Surrogate-model predictions

| Crystal | Theory | Remark | W_sep [J/m2] |
|---|---|---|---|
| NbAs(001) (I41md)/Bi2O2S(021) (Pnnm) interface | ML-r²SCAN+rVV10 | this method failed a lab check: work of separation | 2.08 |
| YMg(100) (Pm-3m)/ZrTe3(001) (P21/m) interface | ML-r²SCAN+rVV10 | - | 2.22 |
| WC(10-10) (P-6m2)/ScF3(110) (Pm-3m) interface | ML-r²SCAN+rVV10 | this method failed a lab check: work of separation | 0.66 |
| PbS(100) (Fm-3m)/AgAlSe2(101) (I-42d) interface | ML-r²SCAN+rVV10 | - | 0.49 |
| Ti2Se(010) (Pnnm)/MoO2(101) (P42/mnm) interface | ML-r²SCAN+rVV10 | - | 2.68 |
| Pm-3m TiTc(110) on Ima2 Ca2Al2O5(010) | ML-r²SCAN+rVV10 | this method failed a lab check: work of separation | 2.01 |
| C2/m NbSb2(10-1) on Fm-3m K2Pt(111) | ML-r²SCAN+rVV10 | this method failed a lab check: work of separation | 0.94 |
| TaP(001) (I41md)/AuI(001) (P42/ncm) interface | ML-r²SCAN+rVV10 | this method failed a lab check: work of separation | 1.91 |
| TiAl(101)/diamond-type C(110) stack | ML-r²SCAN+rVV10 | this method failed its lab check | 4.77 |
| ThSe(100) (Fm-3m)/WN(0001) (P-6m2) interface | ML-r²SCAN+rVV10 | - | 4.58 |
| Bi2O2Se(112) (I4/mmm)/LaCuO2(11-20) (R-3m) interface | ML-r²SCAN+rVV10 | - | 0.83 |
| Fm-3m Ni(100) on Pnma SrZnO2(001) | ML-r²SCAN+rVV10 | this method failed a lab check: work of separation | 1.87 |
| Pm-3m ThRh3(110) on Pnma Cr3C2(101) | ML-r²SCAN+rVV10 | - | 4.63 |
| Co2MnSi(110) (Fm-3m)/CaS(100) (Fm-3m) interface | ML-r²SCAN+rVV10 | this method failed a lab check: work of separation | 0.83 |
| Zr5Te4(110) (I4/m)/K2HgO2(001) (I4/mmm) interface | ML-r²SCAN+rVV10 | this method failed a lab check: work of separation | 0.32 |
| Fm-3m InTe(100) on I4/mmm In(110) | ML-r²SCAN+rVV10 | - | 0.72 |